Q: What does ML-r²SCAN+rVV10 give for amorphous Ge36Ga29Se29Te6 (remark: a learned potential made the glass)?
A: The Young's modulus is 57 GPa.

Task: estimate the ML-r²SCAN result for Fe0.82Ta0.07P0.06Cu0.05 metallic glass (remark: a learned potential made the glass; the modulus is about 15% above a fully relaxed glass's).
Answer: Young's modulus 144 GPa

Q: What does ML-r²SCAN+rVV10 give for amorphous 78.5HfO2-4.7In2O3-9.4SnO2-7.3ZnO (mol%) (remark: a learned potential made the glass)?
A: The Young's modulus is 141 GPa.

Q: What does ML-r²SCAN+rVV10 give for a-C0.42Pb0.36B0.12Fe0.1 (mass density 2.681 g cm⁻³) (remark: a learned potential made the glass)?
A: The Young's modulus is 110 GPa.

Q: What does ML-r²SCAN+rVV10 give for a-S0.6Te0.36P0.04 (remark: a learned potential made the glass)?
A: The Young's modulus is 15 GPa.

Q: What does ML-r²SCAN+rVV10 give for a-Se0.42Te0.33Ge0.25 (remark: a learned potential made the glass)?
A: The Young's modulus is 17 GPa.

Q: What does ML-r²SCAN+rVV10 give for amorphous Mg44Ta32Ir24 oxide (remark: a learned potential made the glass)?
A: The Young's modulus is 107 GPa.

Q: What does ML-r²SCAN+rVV10 give for a-Al0.39Y0.31Si0.2Zr0.1O1.65 (remark: a learned potential made the glass)?
A: The Young's modulus is 114 GPa.

Task: estimate the ML-r²SCAN+rVV10 result for a-Sr0.44S0.39Te0.17 (remark: a learned potential made the glass).
Answer: Young's modulus 37 GPa

Q: What does ML-r²SCAN+rVV10 give for a-Al0.37Y0.33Si0.3O1.65 (remark: a learned potential made the glass)?
A: The Young's modulus is 105 GPa.

Task: estimate the ML-r²SCAN+rVV10 result for a-Ta0.75Ge0.12Bi0.07Nb0.06O2.37 (remark: a learned potential made the glass).
Answer: Young's modulus 84 GPa

Task: estimate the ML-r²SCAN+rVV10 result for a-Ti0.39Hf0.32B0.29O1.86 (remark: a learned potential made the glass).
Answer: Young's modulus 109 GPa

Q: What does ML-r²SCAN+rVV10 give for amorphous Ta41Nb33Ti16Si10 oxide (remark: a learned potential made the glass)?
A: The Young's modulus is 81 GPa.

Q: What does ML-r²SCAN+rVV10 give for amorphous H33B36C31 at 2.169 g/cm³ (remark: a learned potential made the glass)?
A: The Young's modulus is 246 GPa.

Task: estimate the ML-r²SCAN result for amorphous W43B49Ti8 (remark: a learned potential made the glass; the modulus is about 15% above a fully relaxed glass's).
Answer: Young's modulus 303 GPa

Q: What does ML-r²SCAN+rVV10 give for amorphous Ga31Zn31Hf20Mg18 oxide (remark: a learned potential made the glass)?
A: The Young's modulus is 113 GPa.